Formula	Symmetry	Functional	Result
CsNaBe₂AsPSe₆	P2, #3	ML-r2SCAN+rVV10	effective mass of a hole (m*h) 1.5 m_0
Rb₃Mg₂CdCl₉	P3̄m1, #164	ML-r2SCAN+rVV10	effective mass of a hole (m*h) 2.0 m_0
Ba₂LiCe₂ZnSb₅	P1̄, #2	ML-r2SCAN+rVV10	effective mass of a hole (m*h) 1.2 m_0
BeIn₂S₄	P3̄m1, #164	ML-r2SCAN+rVV10	effective mass of a hole (m*h) 1.9 m_0
Mn₂SnO₆	C2/m, #12	ML-r2SCAN+rVV10	effective mass of a hole (m*h) 3 m_0
Ag₂AlO(BO₃)	P2₁, #4	ML-r2SCAN	effective mass of a hole (m*h) 6 m_0
Rb9Pt2C4I5	C2/m	ML-r2SCAN+rVV10	effective mass of a hole (m*h) 4 m_0
MgBeH₄	Cmcm, #63	ML-r2SCAN	effective mass of a hole (m*h) 1.0 m_0
Mo2Sb2O11	R32	ML-r2SCAN+rVV10	effective mass of a hole (m*h) 7 m_0
NaLiTl₂B₂Cl₁₀	R3̄, #148	ML-r2SCAN+rVV10	effective mass of a hole (m*h) 4 m_0
CuNiMn₃O₈	C2/m, #12	ML-r2SCAN+U	effective mass of a hole (m*h) 2.6 m_0
BiGaO3	R-3c	ML-r2SCAN	effective mass of a hole (m*h) 1.6 m_0
C₁₄H₁₆N₂O₆Zn	P1̄, #2	ML-r2SCAN+rVV10	effective mass of a hole (m*h) 9 m_0
Mg2AsN3	P42/mnm	ML-r2SCAN	effective mass of a hole (m*h) 1.5 m_0
TlBiGeS₃	P2₁/m, #11	ML-r2SCAN+rVV10	effective mass of a hole (m*h) 0.5 m_0
Ba4Al3Cu2Pt2O15	P1	ML-r2SCAN	effective mass of a hole (m*h) 13 m_0
CrCoNi₄B₄O₁₆	P2₁2₁2₁, #19	ML-r2SCAN+U+rVV10	direction-averaged hole mass 5 m_0
Zn4TeS3	I-42m	an ML model of a calculation of effective masses (r2SCAN on HSE06's structure, without spin-orbit coupling)	direction-averaged hole mass 0.7 m_0
La₂TeO₆	P321, #150	ML-r2SCAN	effective mass of a hole (m*h) 7 m_0
BiGdGeO₅	C2/c, #15	ML-r2SCAN	effective mass of a hole (m*h) 1.6 m_0
CaAl₂Ge₂O₇(OLi)₂·Li₂O	Pnma, #62	ML-r2SCAN	effective mass of a hole (m*h) 3.1 m_0
ZnCdGe₂P₄	Pm, #6	ML-HSE06 with spin-orbit coupling where it matters, averaged at 300 K, over all directions	direction-averaged hole mass from HSE06 0.3 m_0
Cs₃Ge(O₂)₄	I4̄2m, #121	ML-r2SCAN	effective mass of a hole (m*h) 15 m_0
CsMgNpTe₃	Cmcm, #63	ML-r2SCAN+rVV10	effective mass of a hole (m*h) 1.1 m_0
Sr₂GeSeS₂	Pmc2₁, #26	ML-r2SCAN+rVV10	effective mass of a hole (m*h) 0.7 m_0
AuNO₃	C2, #5	ML-r2SCAN	effective mass of a hole (m*h) 1.8 m_0
BaBe₂S₃	Immm, #71	ML-r2SCAN+rVV10	effective mass of a hole (m*h) 0.7 m_0
Rb₂CdPdCl₆	I4/mmm, #139	ML-r2SCAN+rVV10	effective mass of a hole (m*h) 1.1 m_0
Ba₆Na₃Np₂S₆O₆	C2/m, #12	ML-r2SCAN+rVV10	effective mass of a hole (m*h) 22 m_0
ordered Sn₀.₅Si₀.₅	P2₁/m, #11	ML-HSE06 with spin-orbit coupling where it matters, averaged at 300 K, over all directions	direction-averaged hole mass from HSE06 0.22 m_0
Y₆Si₄O₁₇	P2/c, #13	ML-r2SCAN	effective mass of a hole (m*h) 7 m_0
MnCo(PO₄)₂	Pmc2₁, #26	ML-r2SCAN+U	effective mass of a hole (m*h) 3 m_0